Rough figures, taken from calculations and perturbed at random.

Approximate r2SCAN predicts the impurity energy at the interface relative to the Si interior for the Si0.5Ge0.5/Si(110) heterojunction with Sn on an interfacial Ge or Si site (impurity sheet density 0.6×10¹⁴ cm⁻²) (remark: the alloy is an ordered stand-in) to be 0.0 eV.
The approximate r2SCAN value of the interface segregation energy with respect to a bulk-like site in GaN for As in place of N at the interface of AlN on GaN(0001) (0.71×10¹⁴ per cm²) is -0.1 eV.
The short answer is that the approximate HSE06 impurity energy at the interface relative to the Si interior for the Si0.5Ge0.5/Si(111) heterojunction with N on an interfacial Ge or Si site (impurity sheet density 1.95×10¹⁴ cm⁻²) (remark: another sort of site lies lower; the alloy is an ordered stand-in) is about -0.2 eV.
Checked the approximate r2SCAN impurity energy at the interface relative to the Si interior for Mg in place of Si at the interface of GaP on Si(001) (0.84×10¹⁴ per cm²) and got about -1.88 eV.
Note on the Si0.75Ge0.25/Si(110) heterojunction with N on an interfacial Ge or Si site (impurity sheet density 1.19×10¹⁴ cm⁻²) (remark: another sort of site lies lower; the alloy is an ordered stand-in): impurity energy at the interface relative to the Si interior with approximate HSE06 is -0.18 eV.
For interstitial F at the Al0.5Ga0.5As/GaAs(001) interface (impurity sheet density 1.56×10¹⁴ cm⁻²), the approximate r2SCAN interface segregation energy with respect to a bulk-like site in GaAs is -0.8 eV.
Using approximate r2SCAN, we find that the impurity energy at the interface relative to the Si interior for Bi in place of Si at the interface of GaP on Si(001) (1.69×10¹⁴ per cm²) is about 0.02 eV.
With the approximate HSE06 functional, the interface segregation energy with respect to a bulk-like site in In0.5Al0.5As for B in place of Al, Ga or In at the interface of In0.5Al0.5As on In0.5Ga0.5As(001) (1.44×10¹⁴ per cm²) works out to 0.00 eV.
